compound	space group	theory	result
CuCsSiS₃	C2/m, no. 12	ML-r²SCAN	hole effective mass 2.90 m_e
In₅PoTe₂P₃	Pmm2, no. 25	ML-r2SCAN+rVV10	ΔHf -0.32 eV/atom